| formula | space group | system | method | remark | result |
|---|---|---|---|---|---|
| (001) Sc5Ni4Ge6 surface | Immm | - | ML-r2SCAN+rVV10 | - | E_vac − EF 3.3 eV |
| a-Si0.66Al0.34O1.331N0.333 | - | - | an ML model of a learned potential | - | density (d) 2.6 g/cm3 |
| hexagonal Pt2Ge(10-10) on cubic Si(110), lattice match 4 | - | - | ML-r2SCAN+rVV10 with HSE06 band edges | this method failed a lab check | Ec − EF at the interface 0.6 eV |
| a-Ta0.6Ti0.4O1.97N0.22 gate dielectric on Ga2AsSb | - | - | ML-r2SCAN with hybrid band edges | a learned potential made the glass; this method failed a lab check | conduction band offset (CBO, barrier for electrons) 1.2 eV |
| VP on AlN(000-1) | - | - | ML-r2SCAN with HSE06 band edges | this method failed a lab check | Ec − EF at the interface 2.0 eV |
| CsLi3Ti2MnBi4Se13 | P1 | at 300 K | ML-r2SCAN+rVV10 | - | lattice thermal conductivity without isotope scattering 0.7 W/mK |
| hexagonal AuSn(0001)/cubic SnTe(111) interface | - | - | ML-r2SCAN+rVV10 | this method failed a lab check | interface separation energy 1.0 J/m2 |
| tetragonal AlGaAs2(112) [zincblende (110)]/orthorhombic Na3AgO2(110) interface | - | - | ML-r2SCAN+rVV10 | this method failed a lab check | interface separation energy 1.2 J/m2 |